Estimated by a model fitted to DFT

Vanadium hopping between interstitial positions in garnet Y₃Al₅O₁₂ (net charge +5) was studied in surrogate r²SCAN, where its migration barrier equals 1.41 eV.
Within ML-r²SCAN, Pd hopping between interstitial positions in zircon-type ZrSiO₄ (net charge 0) is found to have a migration barrier of 0.16 eV.